Estimated by a model fitted to DFT

ML-predicted r²SCAN+rVV10 run on cubic LaRu2 (110)/cubic TiC (100) stack finished: work of separation = 3.15 J/m²
ML-predicted r²SCAN+rVV10 run on P63/mmc Ru(0001) on Pnma BaCu2Se2(101) (remark: this method failed a lab check: work of separation) finished: work of separation = 2.43 J/m²